Estimates from a network trained on simulations for known or invented materials (not calculations)

Ca3NiO4 [Pm-3m]
functional: ML-r2SCAN
shear modulus: 87 GPa